Within ML-r²SCAN, TlRu in contact with a-HfO$_2$ (remark: a learned potential made the glass; this method failed a lab check) is found to have an effective work function (EWF) of 4.0 eV. C2/c SrGeO3(10-1) on I4/mmm Ca4Bi2O(001) was studied in ML-r2SCAN+rVV10 (remark: this method failed a lab check), where its interfacial work of separation equals 0.7 J/m². BaAgPd [P6$_3$/mmc, hexagonal] was studied in ML-r2SCAN+rVV10, where its formation enthalpy equals -0.4 eV per atom. Within ML-r2SCAN with HSE06 band edges, Mg on Cu's site in AgCu2AsS4 [I-42m] (in the growth that favours it most) (remark: further charges may be stable) is found to have a formation energy for E$_F$ in the middle of the band gap of 0.8 eV. PbTiO3/Sr0.5Pb0.5Hf0.5Ge0.5O3 on SrHf0.5Sn0.5O3(001) was studied in an ML model of a dielectric-dependent hybrid+SOC (remark: this method failed a lab check), where its CBM of Sr$_{0.5}$Pb$_{0.5}$Hf$_{0.5}$Ge$_{0.5}$O$_3$ relative to PbTiO$_3$ equals 1.7 eV. AlPoI [Pnma, orthorhombic] was studied in ML-HSE06, where its predicted E$_{gap}$ equals 2.6 eV. A N$_{\mathrm{O}}$ center in C$_6$H$_5$K$_2$NaO$_7$ (dipotassium sodium citrate) [P$\bar{1}$, triclinic] was studied in ML-HSE06 (remark: further charges may be stable), where its (-1/0) defect level above the top of the valence band equals 3.7 eV. TiBe12V4Ni12 [P4/mmm] was studied in ML-r²SCAN, where its formation enthalpy equals -0.3 eV per atom. Within ML-r²SCAN, Cs$_5$SnP$_3$ [P2$_1$/c, monoclinic] is found to have an elastic shear modulus of 8 GPa. Within ML-r2SCAN+rVV10, amorphous La$_{27}$C$_{40}$N$_{18}$H$_{15}$ (2.396 g/cc) (remark: a learned potential made the glass) is found to have a formation energy E$_f$ of -0.7 eV per atom. the interface of Al$_x$Ga$_{1-x}$Sb (x = 0.9375) with Al$_x$Ga$_{1-x}$Sb (x = 0.3125), pseudomorphic on InP(110) was studied in ML-HSE06+SOC (remark: this method failed a lab check), where its VBM of Al$_{0.9375}$Ga$_{0.0625}$Sb relative to Al$_{0.3125}$Ga$_{0.6875}$Sb equals -0.3 eV. Within ML-GW (G₀W₀@HSE06), NaZn$_2$InS$_4$ [R32, rhombohedral] is found to have a predicted E$_{gap}$ of 3.6 eV. amorphous Ga$_{63}$Si$_{30}$Sb$_7$ was studied in ML-r2SCAN+rVV10 (remark: a learned potential made the glass), where its formation energy E$_f$ equals 0.2 eV per atom. Within ML-r²SCAN, the (102) surface of Ti4N [Pmna] is found to have a γ$_{surf}$ of 2.3 J/m². The (111) surface plane of Sr$_2$CoFe [Fm$\bar{3}$m, cubic] was studied in ML-r²SCAN, where its γ$_{surf}$ equals 0.4 J/m². Within ML-r²SCAN, a (001)-oriented surface of Y16Al5Ga10ReSe32O16 [P1] is found to have a γ$_{surf}$ of 0.7 J/m².